Machine-learning estimates, not calculations

ML-r2SCAN+rVV10 gives Co₂Al₉ (101) (P2₁/c) on a Cu₃AsS₄ (010) (Pmn2₁) substrate (remark: this method failed a lab check: work of separation) a work of separation (WoS) of 2.24 J/m^2.

ML-r2SCAN+rVV10 predicts that Ta (100) (Im3̄m) on an InSb (100) (F4̄3m) substrate (remark: this method failed a lab check: work of separation) has a work of separation (WoS) of 2.84 J/m^2.

ML-r2SCAN+rVV10 gives LuIr₂ (111) (Fd3̄m) on a Pt₂Si₃ (0001) (P6₃/mmc) substrate a work of separation (WoS) of 3.87 J/m^2.

ML-r2SCAN+rVV10 predicts that HgIn (101̄4) (R3̄m) on a ZrO₂ (111) (Fm3̄m) substrate (remark: this method failed a lab check: work of separation) has a work of separation (WoS) of 0.58 J/m^2.